Surrogate-model predictions

diamond cubic Si in Fd-3m, As–K complex (As_Si–K_i) | ML-estimated HSE | binding energy (positive if they attract) (As_Si(+1) + K_i(+1) + 2 e⁻ → As_Si–K_i(0)) 0.07 eV
monoclinic HfO2, Li–N complex (Li_i–N_i) | ML-predicted HSE | binding energy (positive if they attract) (Li_i(+1) + N_i(+3) → Li_i–N_i(+4)) -0.15 eV
m-ZrO2, Be–Mn complex (Be_Zr–Mn_i) | estimated HSE | binding energy (positive if they attract) (between neutral defects) 5.79 eV
2H-WSe2 in P63/mmc, Cu on W's site next to interstitial Cu | ML-HSE | binding energy (positive if they attract) (Cu_W(-3) + Cu_i(+1) → Cu_W–Cu_i(-2)) 1.48 eV
hexagonal BN, C–Sn complex (C_B–Sn_B) | ML-estimated HSE | binding energy (positive if they attract) (C_B(+1) + Sn_B(-1) → C_B–Sn_B(0)) 1.85 eV
ZrSiO4 in I4_1/amd, F–Re complex (F_O–Re_Si) | ML-HSE | binding energy (positive if they attract) (F_O(+1) + Re_Si(-1) → F_O–Re_Si(0)) 1.15 eV
cubic In2O3, Be–N complex (Be_In–N_O) | ML-estimated HSE | binding energy (positive if they attract) (Be_In(-1) + N_O(0) → Be_In–N_O(-1)) 0.27 eV
hexagonal GeO2, N–Mn complex (N_O–Mn_i) | ML-predicted HSE | binding energy (positive if they attract) (N_O(0) + Mn_i(+1) → N_O–Mn_i(+1)) 2.02 eV
4H-SiC, Al–N complex (Al_Si–N_i) | surrogate HSE | binding energy (positive if they attract) (Al_Si(-1) + N_i(+1) → Al_Si–N_i(0)) 1.03 eV
alpha-SnO in P4/nmm, In on Sn's site next to interstitial Fe | ML-estimated HSE | binding energy (positive if they attract) (between neutral defects) 1.16 eV
alpha-Al2O3 in R-3c, Li–Y complex (Li_Al–Y_Al) | ML-estimated HSE | binding energy (positive if they attract) (Li_Al(-2) + Y_Al(0) → Li_Al–Y_Al(-2)) 0.24 eV
diamond-cubic Ge in Fd-3m, Pd on Ge's site next to interstitial Ni | surrogate HSE | binding energy (positive if they attract) (Pd_Ge(0) + Ni_i(0) → Pd_Ge–Ni_i(0)) 0.51 eV
periclase (MgO), P–Li complex (P_Mg–Li_i) | surrogate HSE | binding energy (positive if they attract) (between neutral defects) 2.47 eV
ordered Hf0.5Zr0.5O2 in Pc, C–Li complex (C_O–Li_Hf), an ordered alloy | estimated HSE | binding energy (positive if they attract) (C_O(-2) + Li_Hf(-3) → C_O–Li_Hf(-5)) -1.41 eV
ZB InP, Fe–Mn complex (Fe_In–Mn_In) | estimated HSE | binding energy (positive if they attract) (Fe_In(-1) + Mn_In(-1) → Fe_In–Mn_In(-2)) -0.25 eV
wurtzite GaN, Ag–In complex (Ag_Ga–In_Ga) | estimated HSE | binding energy (positive if they attract) (Ag_Ga(+1) + In_Ga(0) → Ag_Ga–In_Ga(+1)) -0.02 eV
beta-Ga2O3 in C2/m, Re on Ga's site next to interstitial vanadium (V, which isn't a vacancy) | ML-predicted HSE | binding energy (positive if they attract) (Re_Ga(+2) + vanadium_i(+3) → Re_Ga–vanadium_i(+5)) -1.89 eV
tungstenite (WS2) in P6_3/mmc, Si–Ti complex (Si_S–Ti_W) | estimated HSE | binding energy (positive if they attract) (Fermi level at the conduction band's bottom) -1.2 eV
CuAu-type In0.5Ga0.5As, N–vacancy complex (N_As–V_As), an ordered alloy | ML-estimated HSE | binding energy (positive if they attract) (Fermi level at the conduction band's bottom) 0.15 eV
Si2N2O in Cmc2_1, Cl–Mn complex (Cl_N–Mn_i) | ML-HSE | binding energy (positive if they attract) (Fermi level at mid-gap) 0.53 eV
rutile TiO2 in P4_2/mnm, Ge–Ge complex (Ge_Ti–Ge_Ti) | estimated HSE | binding energy (positive if they attract) (between neutral defects) -0.05 eV
2H-AlN, Ga–Mn complex (Ga_Al–Mn_Al) | surrogate HSE | binding energy (positive if they attract) (Ga_Al(0) + Mn_Al(0) → Ga_Al–Mn_Al(0)) 0.01 eV
cubic Y2O3, Sb–Zn complex (Sb_Y–Zn_Y) | ML-predicted HSE | binding energy (positive if they attract) (between neutral defects) 2.28 eV